According to ML-r2SCAN, Ca2SiC2 (Cmce) has a modulus of elasticity of 135 GPa.

According to ML-r2SCAN, TiCuSi (Pnma) has a modulus of elasticity of 219 GPa.